ML estimates for real and hypothetical materials.

ZrCoB4 (I4/mmm) by ML-HSE06 -> predicted band-gap energy 0.0 eV
Rb2MoO3(SeO3) (Pnma) by ML-HSE06 -> predicted band-gap energy 4.5 eV
Ti2Co2SnTe (I-42d) by ML-DD-RSH-CAM with spin-orbit coupling -> predicted band-gap energy 1.2 eV
Ge6H5As2Cl (P-1) by ML-HSE06 -> predicted band-gap energy 1.9 eV